Estimates from a network trained on simulations for materials that may not exist (not calculations):

We ran ML-r2SCAN meta-GGA on the Au₅Sn/InAlAs₂ (001) contact and found that its interface energy per unit area is 0.3 J m⁻².